Crystal; Symmetry; System; Functional; Remark; Defect formation energy at the valence band maximum (q = +2) [eV]
In2Ba3P4; No. 58; missing indium atom (V_In), growth conditions most conducive to defect formation; ML-r2SCAN+rVV10 with HSE06 band edges; further charges may be stable; 0.98
Li3BS3; No. 62; cobalt-for-lithium substitution (Co_Li), growth conditions most conducive to defect formation; ML-r2SCAN with HSE06 band edges; further charges may be stable; -0.55
ordered Cu3Ta0.5Nb0.5S4; No. 216; copper-on-niobium antisite (Cu_Nb), growth conditions most conducive to defect formation; ML-r2SCAN with HSE06 band edges; further charges may be stable; 1.03
CdSiAs2; I-42d; Cr on Si's site, in the growth that favours it most; ML-r2SCAN+rVV10 with HSE06 band edges; further charges may be stable; 1.70
K2HgSnSe4; I-42m; interstitial Se, in the growth that favours it most; ML-r2SCAN with HSE06 band edges; further charges may be stable; 0.06
GaAs; F-43m; As vacancy, in the growth that favours it most; ML-r2SCAN with HSE06 band edges; further charges may be stable; 2.39
Ba3Se4; No. 12; missing selenium atom (V_Se), growth conditions most conducive to defect formation; ML-r2SCAN+rVV10 with HSE06 band edges; further charges may be stable; -0.76
Sb2Se3; No. 62; vanadium-for-antimony substitution, growth conditions most conducive to defect formation; ML-r2SCAN+rVV10 with HSE06 band edges; further charges may be stable; 0.48